At the ML-r2SCAN+rVV10 with HSE06 band edges level, an orthorhombic dicobalt silicide (101) contact on tin selenide (100) [Pnma] (remark: this method failed a lab check) shows an electron barrier of 0.2 eV.
According to ML-r2SCAN+rVV10 with HSE06 band edges, a cubic FeCo(110) contact on tetragonal copper zinc germanium selenide (001) (remark: this method failed a lab check) has an electron barrier of 0.3 eV.